Estimates for ideal, clean interfaces

With ML-r2SCAN+rVV10, we obtain for tetragonal PdS(001) with a bcc Mo(110) overlayer (remark: this method failed a lab check: work of separation) an interface separation energy of 3.21 J m-2.
With ML-r2SCAN+rVV10, we obtain for Fm-3m Rh(111) on F-43m CuBr(110) (remark: this method failed a lab check: work of separation) an interface separation energy of 1.35 J m-2.
Calculations on P63/mmc Be(0001) on R-3m KBiS2(10-14) with ML-r2SCAN+rVV10 (remark: this method failed a lab check: work of separation) yield an interface separation energy of 0.78 J m-2.
Calculations on monoclinic PrCuS2(001) with a Td-WTe2(001) overlayer with ML-r2SCAN+rVV10 (remark: this method failed a lab check: work of separation) yield an interface separation energy of 0.39 J m-2.
Calculations on monoclinic TaTe2(20-1) with an AlB2-type YSi2(11-20) overlayer with ML-r2SCAN+rVV10 yield an interface separation energy of 0.65 J m-2.
With ML-r2SCAN+rVV10, we obtain for I4/mcm Mo5Ge3(110) on F-43m TaRuSb(110) (remark: this method failed a lab check: work of separation) an interface separation energy of 3.33 J m-2.
Calculations on tetragonal CuInSe2(101) with a cubic Fe(100) overlayer with ML-r2SCAN+rVV10 (remark: this method failed a lab check: work of separation) yield an interface separation energy of 1.84 J m-2.
Calculations on monoclinic HfTe3(001) with a cubic BaNbO3(110) overlayer with ML-r2SCAN+rVV10 yield an interface separation energy of 1.1 J m-2.
With ML-r2SCAN+rVV10, we obtain for I4/mcm W2B(001) on P4/nmm WO3(001) (remark: this method failed a lab check: work of separation) an interface separation energy of 1.99 J m-2.
With ML-r2SCAN+rVV10, we obtain for rhombohedral NdAlO3(10-14) with a rock-salt HgPo(110) overlayer (remark: this method failed a lab check: work of separation) an interface separation energy of 0.75 J m-2.
With ML-r2SCAN+rVV10, we obtain for Pa-3 PtP2(110) on Fm-3m NaI(110) an interface separation energy of 0.45 J m-2.
Calculations on cubic CoSi2(111) with a rhombohedral Bi3Se4(0001) overlayer with ML-r2SCAN+rVV10 yield an interface separation energy of 1.02 J m-2.